Al$_{24.3}$Si$_{14.9}$O$_{49.8}$N$_{10.9}$ glass by ML-r2SCAN+rVV10 (remark: a learned potential made the glass) -> per-atom formation energy -2.72 eV/atom